Compound; Theory; Remark; Estimated E_Tauc [eV]
a-B–Mg–Si–O–N (31.1 at.% B, 9.8 at.% Mg, 3.6 at.% Si, 39.4 at.% O and 16.1 at.% N); ML-r²SCAN with HSE06's shift; "a learned potential made the glass; this method failed a lab check"; 5.47
a-Si–La–Ba–O (26.6 at.% Si, 6.7 at.% La, 1.8 at.% Ba and 65 at.% O); ML-r²SCAN with HSE06's shift; "a learned potential made the glass; this method failed a lab check"; 6.55
a-Si–Al–O–N (30.3 at.% Si, 13 at.% Al, 9.6 at.% O and 47 at.% N); ML-r²SCAN with HSE06's shift; "a learned potential made the glass; this method failed a lab check"; 4.68
amorphous Ge42Te44Se14; ML-r²SCAN with HSE06's shift; "a learned potential made the glass; this method failed a lab check"; 0.49